Learned estimates of DFT results for possibly hypothetical materials (not first-principles results):

ML-r²SCAN+rVV10 gives Si–B glass (30 at.% Si and 70 at.% B, 2.376 g/cc) (remark: a learned potential made the glass) a Young's modulus of 207 GPa. ML-RPBE predicts that CaHfN2(10-14) surface (space group R-3m, No. 166) has an adsorption energy of C by RPBE of 3.6 eV. ML-r²SCAN+rVV10 with HSE06 band edges gives monolayer GaTe on Ru(11-20) (remark: this method failed a lab check) an electron barrier of 0.9 eV. ML-r2SCAN predicts that a-Al2O3 covered by W3Os, with 2 interfacial O atoms per nm² (remark: a learned potential made the glass) has a unrelaxed work of separation of 2.3 J/m². ML-r2SCAN predicts that SrMgPt2Al2 (space group P-3m1) has a shear modulus of 38 GPa. ML-r2SCAN gives PrPdZn (space group P-62m, No. 189) an energy of formation of -0.7 eV/atom. ML-r2SCAN gives Mg2Pd5Sn (space group Pbam, No. 55) a predicted band gap of 0.0 eV. ML-r2SCAN gives Zn4Au2Ga5(12-1) surface (space group P2/m, No. 10) a surface energy of 0.6 J/m2. ML-r²SCAN+rVV10 gives amorphous Co85Si15 oxide (remark: a learned potential made the glass) a formation energy of -1.9 eV/atom. ML-HSE06 + spin-orbit coupling gives Si0.5625Ge0.40625Sn0.03125/In0.25Al0.75As0.5Sb0.5 on InP(110) (remark: this method failed a lab check) an electron barrier from the first layer into the second of 0.7 eV. ML-r²SCAN+rVV10 predicts that Cs2Mg3Te4 (space group C2/c, No. 15) has an energy of formation of -1.2 eV/atom. ML-r2SCAN gives Mg2RhTe (space group P-3m1) a bulk modulus of 45 GPa. ML-r²SCAN with HSE06 band edges gives antisite O on the F sublattice in Pr5Te2O8(SO3)3F (space group P-1, No. 2) (remark: further charges may be stable; 4f levels left out) a transition level above valence band (0/-1) of 1.3 eV. ML-RPBE predicts that the (212) surface of Tm4Mn6Ni27Sn5Au18 (space group P4/mmm) has an adsorption energy of O by RPBE of -0.4 eV. ML-r2SCAN gives Y0.55Si0.28Sr0.17O1.555 glass (remark: a learned potential made the glass) a formation energy of -3.5 eV/atom. ML-r²SCAN with HSE06 band edges predicts that a PtTe2/AlGaAs2(001) stack (remark: this method failed a lab check) has an electron barrier of 1.1 eV. ML-r²SCANh predicts that BaCo2P2 (space group P3221) (remark: without LO-TO splitting) has a top optical phonon of 428 cm-1. ML-r²SCAN with HSE06 band edges gives a Mg dopant on a Li site in Li4MoO5 (space group P-1, No. 2) (optimal growth conditions for forming the defect) (remark: further charges may be stable) a formation energy with Fermi level in mid gap of -1.1 eV. ML-r2SCAN gives RuSb on Si(110) an interface energy of -0.2 J/m². ML-HSE06 predicts that O on F's site in ZnAu2F8 (space group P21/c) (remark: further charges may be stable) has a transition level above valence band (0/-1) of 3.3 eV. ML-HSE06 + spin-orbit coupling predicts that a Zn0.75Mg0.25Se0.375Te0.625/In0.375Al0.25Ga0.375As0.125P0.875 heterostructure, (001) orientation, at the in-plane lattice constant of InSb (remark: this method failed a lab check) has a hole barrier from the first layer into the second of -0.3 eV. ML-r²SCAN+U gives KBaAmO4 (space group I4mm, No. 107) an energy of formation of -2.6 eV/atom. ML-HSE06 gives Ba2TiNiO6 (space group C2/m, No. 12) a predicted band gap of 2.5 eV. ML-r²SCAN with hybrid band edges gives amorphous Zr0.9Hf0.1O2 on GaN (remark: a learned potential made the glass; this method failed a lab check) an electron barrier of 1.3 eV. ML-r2SCAN predicts that Si0.77Ca0.19Zn0.04O1.77 glass (remark: a learned potential made the glass) has a static dielectric constant of 5.7. ML-r²SCAN on a learned potential's paths gives N vacancy diffusion in MnAs2N2Cl3 (space group Pm-3m, No. 221) (path: the easiest) a migration barrier of 1.0 eV. ML-r²SCAN+rVV10 with HSE06 band edges predicts that the Li2SiO3(100)–CuPd(110) interface has an electron barrier of 3.7 eV. ML-r²SCAN+rVV10 with HSE06 band edges predicts that the rhombohedral BaB2O4(11-20)/orthorhombic LiC(101) interface has a valence offset (film less substrate) of -0.8 eV. ML-r2SCAN predicts that V4Ge5Ga (space group P4/mmm, No. 123) has an energy of formation of -0.1 eV/atom. ML-HSE06 gives Y3InCN3Cl7 (space group Cmmm, No. 65) a predicted band gap of 4.0 eV. ML-r2SCAN gives MnFeB (space group Pmma) a plasma frequency of 3.4 eV. ML-r²SCAN+U gives Li2InSiO4 (space group Pmn21) (remark: without LO-TO splitting) a top optical phonon of 940 cm-1.